Machine-learning estimates, not calculations

estimated HSE06 gives a Cu_i interstitial beside substitutional B on the Al sublattice in alpha-Al2O3 a binding energy (positive if they attract) (B_Al(0) + Cu_i(-1) → B_Al–Cu_i(-1)) of 2.87 eV.
ML-predicted HSE06 predicts that a nearest-neighbor pair of a Zn atom occupying a Si site and Ag on the Si site in HfSiO4 (I41/amd) has a fixed-charge binding energy (q = 0) of 0.81 eV.
ML-estimated HSE06 gives Si on the Sb site paired with a N atom at an interstitial site in zinc-blende GaSb an equilibrium binding energy at the conduction band's bottom of 0.13 eV.
ML-estimated HSE06 predicts that a N interstitial beside Mn on the Al site in wurtzite AlN has a binding energy (positive if they attract) (Mn_Al(-1) + N_i(-1) → Mn_Al–N_i(-2)) of 0.09 eV.